Learned estimates of DFT results for real and hypothetical materials (not calculations):

| crystal | space group | method | electron effective mass [electron masses] |
|---|---|---|---|
| C11H15BINO4 | P21 | ML-r2SCAN+rVV10 | 6.8 |
| RbNbTeO6 | P6322 | ML-r2SCAN meta-GGA | 0.84 |
| Ba3Sc2UO9 | P-3m1 | ML-r2SCAN meta-GGA | 29 |
| CaNiAs2O7 | P-1 | ML-r2SCAN+U | 0.48 |
| Li2PtBr6 | P-31m | ML-r2SCAN+rVV10 | 2.54 |
| Ge12H8F6O3 | P-4 | ML-r2SCAN+rVV10 | 1.02 |
| ScTaRh2Bi2 | Pmn21 | ML-r2SCAN meta-GGA | 0.78 |
| V3H33C32O8 | C2 | ML-r2SCAN+rVV10 | 24.8 |
| Tl2HgSiS4 | I-42m | ML-r2SCAN+rVV10 | 0.41 |
| Mg2PdTiO6 | P21/c | ML-r2SCAN meta-GGA | 0.97 |
| (Cl3O)Al(Cl5O2)F5·2H2O | Pc | ML-r2SCAN+rVV10 | 7.7 |
| F16H12N4S2 | P-1 | ML-r2SCAN+rVV10 | 1.37 |
| Pb2SCl2 | P-3m1 | ML-r2SCAN+rVV10 | 0.38 |
| K3BiO3 | P21/m | ML-r2SCAN meta-GGA | 1.89 |
| Ba2SiO2S2 | P21/m | ML-r2SCAN+rVV10 | 0.74 |
| SrAgTeBr | R-3m | ML-r2SCAN+rVV10 | 0.270 |
| V3OPt3Br4 | P1 | ML-r2SCAN+U+rVV10 | 2.9 |
| Nd4H8Br4SeTe | P-1 | ML-r2SCAN+rVV10 | 1.37 |
| Sr2MgSnO5 | Cmc21 | ML-r2SCAN meta-GGA | 0.40 |
| Ba2BiCu3O6F | Pmmm | ML-r2SCAN meta-GGA | 1.00 |
| SrThV2O8 | I-4m2 | ML-r2SCAN meta-GGA | 1.28 |
| BaZnSn2Se6 | C2/c | ML-r2SCAN+rVV10 | 0.34 |
| K2SiTeO6 | Pnma | ML-r2SCAN meta-GGA | 0.61 |
| GaWO3(OH)3 | P63 | ML-r2SCAN+rVV10 | 3.6 |
| Cu2MgSnSe4 | I-42m | ML-r2SCAN meta-GGA | 0.092 |
| K4Na3Cd3H13 | Cmcm | ML-r2SCAN meta-GGA | 0.63 |
| CaMg15C8 | F-43m | ML-r2SCAN meta-GGA | 0.29 |
| Si4H10ClN | Pnma | ML-r2SCAN+rVV10 | 1.30 |
| AlH2SBr3 | Pmn21 | ML-r2SCAN+rVV10 | 0.53 |
| Ga2SbAsS6 | Pnma | ML-r2SCAN+rVV10 | 0.61 |
| Cd2ZnSe3 | Cc | ML-r2SCAN+rVV10, without spin-orbit coupling, over all directions | 0.112 |
| K3Rb7Sr7Sb8 | Pm | ML-r2SCAN+rVV10 | 0.245 |